Surrogate-model predictions

ML-r2SCAN+rVV10 predicts that the TmAu (110)/HoHg (100) interface has a work per unit area to separate the interface into two free surfaces of 2.3 J/m².

ML-r2SCAN+rVV10 predicts that Pm-3m TiRu(100) on P213 CoSi(100) has a work per unit area to separate the interface into two free surfaces of 4.6 J/m².